Surrogate-model predictions

BaPdS2(010) on top of SrMoO4(101) / ML-r²SCAN+rVV10 / work of separation 0.9 J m⁻²
Ti(10-11) on top of Nb3Sn(100) / ML-r²SCAN+rVV10 / work of separation 4.3 J m⁻²
Ti2GaC(0001) on top of Mo2B(211) / ML-r²SCAN+rVV10 / work of separation 5.2 J m⁻²
TaS3(10-2) on top of NiGe(001) / ML-r²SCAN+rVV10 / work of separation 0.8 J m⁻²
Ag2SeO4(011) on top of SrN6(011) / ML-r²SCAN+rVV10 / work of separation 0.8 J m⁻²
TaC(100) on top of BiOBr(001) / ML-r²SCAN+rVV10 (remark: this method failed a lab check: work of separation) / work of separation 0.6 J m⁻²
La(111) in contact with NiSi(111) / ML-r²SCAN+rVV10 (remark: this method has passed no lab check, and failed one on pairs that react) / work of separation 3 J m⁻²
Ra(110) on top of V2C(110) / ML-r²SCAN+rVV10 / work of separation 2.1 J m⁻²
SmRh(100) on top of Hf3Al3C5(0001) / ML-r²SCAN+rVV10 / work of separation 4 J m⁻²
Ni2In3(01-11) on top of Ba2In2O5(100) / ML-r²SCAN+rVV10 (remark: this method failed a lab check: work of separation) / work of separation 2.3 J m⁻²
Ni3P(110) on top of SnF3(100) / ML-r²SCAN+rVV10 (remark: this method failed a lab check: work of separation) / work of separation 0.5 J m⁻²
Zn(10-10) on top of Ti5Si3(10-10) / ML-r²SCAN+rVV10 / work of separation 3.4 J m⁻²
CoSn(0001) on top of RbIO3(11-20) / ML-r²SCAN+rVV10 (remark: this method failed a lab check: work of separation) / work of separation 0.8 J m⁻²
Ta2Si(112) on top of YAg(111) / ML-r²SCAN+rVV10 / work of separation 3.5 J m⁻²
RbAlF4(100) on top of InI(001) / ML-r²SCAN+rVV10 / work of separation 0.3 J m⁻²
AlInP2(100) [zincblende (110)] on top of SiGe(110) / ML-r²SCAN+rVV10 / work of separation 2.5 J m⁻²
SiTe2(0001) on top of Ag2F(01-11) / ML-r²SCAN+rVV10 / work of separation 0.8 J m⁻²
YPt3(100) on top of NiSb(0001) / ML-r²SCAN+rVV10 / work of separation 3.5 J m⁻²
Ta2C(0001) on top of Mo3Ga(111) / ML-r²SCAN+rVV10 / work of separation 4.9 J m⁻²
ThO2(111) on top of ZnSb2O6(101) / ML-r²SCAN+rVV10 / work of separation 1.1 J m⁻²
P4mm PbTiO3(100) on Pnma Sb2Se3(100) / ML-r²SCAN+rVV10 / work of separation 0.4 J m⁻²
Cr3C2(001) on top of LaSF(101) / ML-r²SCAN+rVV10 (remark: this method failed a lab check: work of separation) / work of separation 1.7 J m⁻²
WN(10-10) on top of Ge(111) / ML-r²SCAN+rVV10 (remark: this method failed a lab check: work of separation) / work of separation 1.4 J m⁻²
FeSe2(010) on top of Gd3NbO7(010) / ML-r²SCAN+rVV10 / work of separation 0.8 J m⁻²
TiIr3(110) on top of HfRu(110) / ML-r²SCAN+rVV10 / work of separation 5.1 J m⁻²
Y2C(10-14) on top of PbSe(110) / ML-r²SCAN+rVV10 (remark: this method failed a lab check: work of separation) / work of separation 1.7 J m⁻²
SrPd2(110) on top of YIr2(110) / ML-r²SCAN+rVV10 / work of separation 3.7 J m⁻²